Ba3Y6Si16Se7S31 in #5, Ca dopant on an Y site (Ca_{Y}), in the growth regime where the defect forms most readily; ML-r2SCAN with HSE06 band edges (remark: further charges may be stable); formation energy with Fermi level in mid gap 0.29 eV
ordered Mg0.375Zn0.125Cd0.375Hg0.125Se in #1, Hg on the Cd site (Hg_{Cd}), in the growth regime where the defect forms most readily; ML-r2SCAN+rVV10 with HSE06 band edges (remark: further charges may be stable); formation energy with Fermi level in mid gap 0.04 eV